Estimates from a network trained on simulations for materials that may not exist (not first-principles results)

MgCdZn$_3$Se$_5$ (#160)
functional: ML-r2SCAN+rVV10
CB1–CB2 separation: 0.88 eV

Sr2Ca4SiGeH4 (Cmcm)
functional: ML-r2SCAN meta-GGA
CB1–CB2 separation: 0.40 eV

Cs$_2$TlAs$_2$Cl$_9$ (#164)
functional: ML-r2SCAN+rVV10
CB1–CB2 separation: 0.30 eV

C$_{12}$H$_{15}$WO$_4$S (#2)
functional: ML-r2SCAN+rVV10
CB1–CB2 separation: 0.13 eV

Ba2SrBr6 (P-62m)
functional: ML-r2SCAN+rVV10
CB1–CB2 separation: 0.42 eV

Fr$_7$BW$_2$O$_{10}$ (#123)
functional: ML-r2SCAN+rVV10
CB1–CB2 separation: 0.28 eV

CsAsCl$_{14}$ (#1)
functional: ML-r2SCAN+rVV10
CB1–CB2 separation: 0.37 eV

Ba3SrSn4O12 (Pmmm)
functional: ML-r2SCAN meta-GGA
CB1–CB2 separation: 2.75 eV

Te$_{12}$H$_{11}$ClTa$_2$O (#4)
functional: ML-r2SCAN+rVV10
CB1–CB2 separation: 0.02 eV

CsNaSnF$_6$ (#149)
functional: ML-r2SCAN meta-GGA
CB1–CB2 separation: 3.44 eV

MgSn$_3$(P$_2$O$_7$)$_2$ (#14)
functional: ML-r2SCAN meta-GGA
CB1–CB2 separation: 0.00 eV

CuInICl$_3$ (#1)
functional: ML-r2SCAN+rVV10
CB1–CB2 separation: 1.94 eV

CaLuCuSe3 (Cmcm)
functional: ML-r2SCAN+rVV10
CB1–CB2 separation: 0.28 eV

C$_{12}$H$_{11}$NO$_3$S$_2$ (#8)
functional: ML-r2SCAN+rVV10
CB1–CB2 separation: 0.07 eV

ZnTa(BF$_4$)F$_6$ (#14)
functional: ML-r2SCAN meta-GGA
CB1–CB2 separation: 0.01 eV

K6Rb4Tl5Fe5Se20 (C2/c)
functional: ML-r2SCAN+rVV10
CB1–CB2 separation: 0.05 eV

C$_3$H$_{13}$F$_2$N$_3$OPt (#2)
functional: ML-r2SCAN+rVV10
CB1–CB2 separation: 0.30 eV

Rb$_3$ScBi$_2$ (#72)
functional: ML-r2SCAN+rVV10
CB1–CB2 separation: 0.44 eV

Ca2BePb2O7 (P-421m)
functional: ML-r2SCAN meta-GGA
CB1–CB2 separation: 1.15 eV

In3SbO7 (P-1)
functional: ML-r2SCAN meta-GGA
CB1–CB2 separation: 3.60 eV

RbH2As3O9 (P-1)
functional: ML-r2SCAN meta-GGA
CB1–CB2 separation: 1.49 eV

Mg$_2$Al$_2$SiO$_7$ (#4)
functional: ML-r2SCAN meta-GGA
CB1–CB2 separation: 2.07 eV

C$_{12}$H$_{16}$B$_2$Li (#14)
functional: ML-r2SCAN+rVV10
CB1–CB2 separation: 0.00 eV

K$_2$RuTe$_3$O$_{12}$ (#166)
functional: ML-r2SCAN meta-GGA
CB1–CB2 separation: 0.30 eV